These calculated values have been blurred a little, so none is exact

## monoclinic HfO2, S on O's site next to Zr on Hf's site
approximate HSE06 results
remark: S_O–Zr_Hf(+6) has rearranged away from the named sites; S_O–Zr_Hf(+6) may not be converged
transition level above valence band (+6/+4): 0.89 eV